Machine-learning estimates, not calculations

## R3m MoS2(0001) on C2/c Ta2O5(100)
ML-estimated r²SCAN+rVV10 results
interfacial work of separation: 0.4 J m-2

## cubic NiAl (111)/tetragonal YB4 (100)
ML-estimated r²SCAN+rVV10 results
interfacial work of separation: 3.23 J m-2

## cubic ScB12 (110)/trigonal Ta2C (0001)
ML-estimated r²SCAN+rVV10 results
interfacial work of separation: 5.15 J m-2

## Fm-3m ThN(100) on Fm-3m Al(100)
ML-estimated r²SCAN+rVV10 results
interfacial work of separation: 1.96 J m-2

## Al3Sc (111)/TaN-terminated ε-Fe2N-type Ta2N (10−11)
ML-estimated r²SCAN+rVV10 results
remark: this method has passed no lab check, and failed one on pairs that react
interfacial work of separation: 2.52 J m-2

## P4/mmm SrNb4O6(001) on Pm-3m TmIn3(100)
ML-estimated r²SCAN+rVV10 results
interfacial work of separation: 1.3 J m-2

## cubic YNiBi (100)/cubic GaSb (110)
ML-estimated r²SCAN+rVV10 results
interfacial work of separation: 1.24 J m-2

## In(101) on N-ended Ti3AlN(111) (antiperovskite structure)
ML-estimated r²SCAN+rVV10 results
remark: this method has passed no lab check, and failed one on pairs that react
interfacial work of separation: 1.52 J m-2

## Fm-3m BaO(100) on I41/a SrMoO4(001)
ML-estimated r²SCAN+rVV10 results
interfacial work of separation: 0.68 J m-2

## Pm-3m MgAu(110) on P41212 Ti5Si4(101)
ML-estimated r²SCAN+rVV10 results
interfacial work of separation: 2.29 J m-2

## tetragonal CuGaS2 (110)/cubic GaSb (110)
ML-estimated r²SCAN+rVV10 results
interfacial work of separation: 0.5 J m-2

## hexagonal NiAs (10-10)/2H-AgAlO2 (10-10)
ML-estimated r²SCAN+rVV10 results
remark: this method failed a lab check: work of separation
interfacial work of separation: 0.45 J m-2